Compound; Functional; Remark; Work of separation W_sep [J m⁻²]
two-layer PtI2 slab; ML-r²SCAN+rVV10; this method failed a lab check; 0.313
two-layer PbBi2Te2S2 slab; ML-r²SCAN+rVV10; this method failed a lab check; 0.291
two-layer MoO2Cl2 slab; ML-r²SCAN+rVV10; this method failed a lab check; 0.199
two-layer bismuth; ML-r²SCAN+rVV10; this method failed a lab check; 0.374
two-layer NaInI4O12 slab; ML-r²SCAN+rVV10; this method failed a lab check; 0.756
two-layer MoMgTeO6 slab; ML-r²SCAN+rVV10; this method failed a lab check; 0.513
two-layer MnAsSe slab; ML-r²SCAN+rVV10; this method failed a lab check; 0.456
two-layer PdTe slab; ML-r²SCAN+rVV10; this method failed a lab check; 0.761
two-layer CrZr2 slab; ML-r²SCAN+rVV10; this method failed a lab check; 0.375
two-layer AgV2S4 slab; ML-r²SCAN+rVV10; this method failed a lab check; 0.439
two-layer Lu2TeS2 slab; ML-r²SCAN+rVV10; this method failed a lab check; 0.294
bilayer TiFeS; ML-r²SCAN+rVV10; this method failed a lab check; 0.465
two-layer SiTa2Te4 slab; ML-r²SCAN+rVV10; this method failed a lab check; 0.340
two-layer NbNTe slab; ML-r²SCAN+rVV10; this method failed a lab check; 0.341
bilayer NbTe2; ML-r²SCAN+rVV10; this method failed a lab check; 0.452
two-layer AgBiP2Se6 slab; ML-r²SCAN+rVV10; this method failed a lab check; 0.262
two-layer NiPSe slab; ML-r²SCAN+rVV10; this method failed a lab check; 0.433
bilayer CrSi3; ML-r²SCAN+rVV10; this method failed a lab check; 0.416
two-layer BiS2 slab; ML-r²SCAN+rVV10; this method failed a lab check; 0.374
two-layer BaSnF4 slab; ML-r²SCAN+rVV10; this method failed a lab check; 0.322
two-layer In2Se5 slab; ML-r²SCAN+rVV10; this method failed a lab check; 0.317
bilayer Pt2BiSe2; ML-r²SCAN+rVV10; this method failed a lab check; 0.561
bilayer NbISe4; ML-r²SCAN+rVV10; this method failed a lab check; 0.277
two-layer NbNiTe3 slab; ML-r²SCAN+rVV10; this method failed a lab check; 0.359